Estimates for ideal, clean interfaces

- film of hexagonal YGa2(0001) on tetragonal BaWO4(101): ML-r²SCAN+rVV10 (remark: this method failed a lab check: work of separation) work of separation 0.98 J m-2
- film of tetragonal Pd4Se(100) on tetragonal Ti5Te4(100): ML-r²SCAN+rVV10 work of separation 2.15 J m-2